Surrogate-model predictions

Crystal	Symmetry	Case	Method	Remark	Result
wurtzite BeO	-	N at an interstitial site paired with Hf incorporated on the Be sublattice	ML-predicted DFT-HSE06	-	binding energy Eb for (Hf_Be–N_i)• from Hf_Be•• + N_i′ (energy released on pairing) 2.86 eV
zircon-type ZrSiO4	-	Sr incorporated on the Si sublattice paired with C incorporated on the O sublattice	estimated DFT-HSE06	-	binding energy Eb for (C_O–Sr_Si)•• from C_O•••• + Sr_Si′′ (energy released on pairing) 5.2 eV
2H-WSe2	-	Nb incorporated on the W sublattice paired with Be incorporated on the W sublattice	ML-predicted DFT-HSE06	-	binding energy Eb for (Be_W–Nb_W)′ from Be_W× + Nb_W′ (energy released on pairing) 0.29 eV
cubic CaF2	-	Sr incorporated on the Ca sublattice paired with Ag incorporated on the Ca sublattice	ML-DFT-HSE06	shallow levels aren't counted	acceptor ionization energy (0/-1) 2.29 eV
diamond cubic Si	Fd-3m, no. 227	substitutional Bi dopant paired with a substitutional Al dopant	ML-predicted DFT-HSE06	-	binding energy Eb for (Al_Si–Bi_Si)× from Al_Si′ + Bi_Si• (energy released on pairing) 0.67 eV
2H-WS2	P63/mmc	Mg on W's site next to Sn on W's site	estimated DFT-HSE06	-	binding energy Eb for (Mg_W–Sn_W)′′ from Mg_W′ + Sn_W′ (energy released on pairing) 0.48 eV
alpha-GaN	-	Cl at an interstitial site paired with Mn incorporated on the Ga sublattice	ML-estimated DFT-HSE06	shallow levels aren't counted	(+1/0) level relative to the valence band maximum 1.27 eV
alpha-quartz SiO2	P3221	interstitial Be next to interstitial Si	surrogate DFT-HSE06	-	binding energy Eb for neutral pair from neutral constituents (energy released on pairing) 1.61 eV